Values estimated by a neural network for possibly hypothetical materials (not simulated directly):

With ML-r2SCAN with HSE06 band edges, we obtain for TaPd3 deposited on Si(100) (remark: this method failed a lab check) a φ_Bn of 0.6 eV. With ML-r2SCAN with HSE06 band edges, we obtain for MoNi4 deposited on AlN(000-1) (remark: this method failed a lab check) a φ_Bn of 3.0 eV. Calculations on TiSb2 on F-terminated diamond(111) with ML-r2SCAN with HSE06 band edges (remark: this method failed a lab check) yield a φ_Bn of 0.7 eV. With ML-r2SCAN with HSE06 band edges, we obtain for PdSn4 deposited on Si(110) (remark: this method failed a lab check) a φ_Bn of 0.7 eV. Calculations on TaPt2 on diamond(111) with ML-r2SCAN with HSE06 band edges (remark: this method failed a lab check) yield a φ_Bn of 4.2 eV. With ML-r2SCAN with HSE06 band edges, we obtain for Pd on O-terminated diamond(110) (remark: this method failed a lab check) a φ_Bn of 3.0 eV. Calculations on Os deposited on diamond(110) with ML-r2SCAN with HSE06 band edges (remark: this method failed a lab check) yield a φ_Bn of 4.3 eV. Calculations on AuGa on H-terminated diamond(111) with ML-r2SCAN with HSE06 band edges (remark: this method failed a lab check) yield a φ_Bn of 4.8 eV. With ML-r2SCAN with HSE06 band edges, we obtain for NbIr3 deposited on BeTe(110) (remark: this method failed a lab check) a φ_Bn of 1.8 eV. Calculations on V3Ge on Ge(110) with ML-r2SCAN with HSE06 band edges (remark: this method failed a lab check) yield a φ_Bn of 0.6 eV. With ML-r2SCAN with HSE06 band edges, we obtain for RhGa deposited on Si(110), with Ge segregated at the interface (remark: this method failed a lab check) a φ_Bn of 0.6 eV. With ML-r2SCAN with HSE06 band edges, we obtain for Re2P deposited on InGaP2(001) (remark: this method failed a lab check) a φ_Bn of 0.8 eV. With ML-r2SCAN with HSE06 band edges, we obtain for Ca2In on Ga2AsSb(001) (remark: this method failed a lab check) a φ_Bn of -0.2 eV. With ML-r2SCAN with HSE06 band edges, we obtain for Ni2B on AlP(001) (remark: this method failed a lab check) a φ_Bn of 0.8 eV. Calculations on Y5Si3 deposited on Ge(110) with ML-r2SCAN with HSE06 band edges (remark: this method failed a lab check) yield a φ_Bn of 0.5 eV. Calculations on WSi2 deposited on 3C-SiC(100) with ML-r2SCAN with HSE06 band edges (remark: this method failed a lab check) yield a φ_Bn of 0.5 eV.